According to ML-r2SCAN and HSE06, LiCa₃OsO₆ (lithium calcium osmium oxide) (space group R3̄c) has a highest infrared-active longitudinal optical mode frequency of 732 cm^-1. At the ML-r2SCAN and r2SCAN+rVV10 level, CaS₃ (calcium trisulfide) (space group P4̄2₁m) shows a highest infrared-active longitudinal optical mode frequency of 471 cm^-1. At the ML-r2SCAN level, MgAg₂GeSe₄ (space group I4̄2m) shows a highest infrared-active longitudinal optical mode frequency of 307 cm^-1. According to ML-r2SCAN, B1 lithium fluoride has a highest infrared-active longitudinal optical mode frequency of 638 cm^-1.